Throughout this document, values are a machine-learned model's estimates of what the named functional would produce, not calculations or measurements. Some random noise has been added.

Checked the ML-predicted r2SCAN+rVV10 relaxed work of separation for Cu(111) deposited over H at 1.6 atoms per nm² on B-ended aluminium diboride-type ZrB2(0001) (remark: this method has passed no lab check, and failed one on pairs that react) and got about 3.5 J/m².
If you need the work of separation (relaxed, with the impurity staying on whichever surface gives the lower energy) for the Be(0001)/aluminium diboride-type YB2(10-11) interface after the addition of S at a coverage of 0.61 ML (remark: this method has passed no lab check, and failed one on pairs that react), ML-predicted r2SCAN+rVV10 gives about 2.6 J/m2.
If you need the interfacial work of separation (both surfaces relaxed, impurity retained by the one that binds it more strongly) for the TiN(001)/Ta3N5(110) (pseudobrookite structure) stack with C at a dose of 2.7e14 cm^-2 between the layers (remark: not checked against measurements), ML-predicted r2SCAN gives 0.67 J/m².
For Cu(111) in contact with Hf-ended HfB2(0001) (aluminium diboride structure) across an interface containing 2.6e14 Al atoms per square centimetre (remark: this method has passed no lab check, and failed one on pairs that react), ML-predicted r2SCAN+rVV10 gives the relaxed adhesion energy (work per area to split the interface, minimized over which surface keeps the impurity) as about 3.7 J/m2.
Note on Sn(100) in contact with Ta2O5(100) (B-type pentoxide structure) across an interface containing a sheet density of 6.6e14 P atoms per cm² (remark: this method failed a lab check: a work of adhesion's change between two substrates): relaxed work of separation (cost per unit area of detaching the film, with the impurity on the more favourable face) with ML-predicted r2SCAN+rVV10 is 0.7 J/m2.
Within ML-predicted r2SCAN, the work of adhesion (energy per area to part the interface into relaxed surfaces, leaving the impurity where the energy is lower) for the Sb(0001)/bixbyite-type Sc2O3(110) interface with 2.00 ML of O (remark: not checked against measurements) comes to about 1.0 J/m2.
[ML-predicted r2SCAN] The relaxed work of separation (impurity left on the energetically preferred surface) for Ag(111) on ReB2(11-20) (rhenium diboride structure) with a sheet density of 8.0e14 Si atoms per cm² where the two meet (remark: not checked against measurements) is 1.2 J/m2.
In the ML-predicted r2SCAN description of the Sb(0001)/GaN(11-20) (wurtzite structure) stack with 2.6 atoms of B per square nanometre between the layers (remark: not checked against measurements), the separation energy per unit area (after relaxation, impurity kept on the side that minimizes the energy) is 0.51 J/m².
Going by ML-predicted r2SCAN, the impurity-modified work of separation for Rh(001) in contact with HfO2(-111) (baddeleyite structure) across an interface containing a sheet density of 9.2e14 Cl atoms per cm² (remark: not checked against measurements) should be 0.06 J/m2.
In the ML-predicted r2SCAN description of an interface holding 11.3 Al atoms per square nanometre between Ba(110) and tungsten carbide-type MoC(10-10) (remark: not checked against measurements), the work of separation (relaxed separated slabs minus the joined interface, per unit area, with the impurity on its preferred side) is about 1.49 J/m2.
Within ML-predicted r2SCAN, the work of separation for the interface between Sn(100) and caesium chloride-type RuSi(110) containing Cr at a coverage of 0.94 ML (remark: not checked against measurements) comes to 2.9 J/m2.
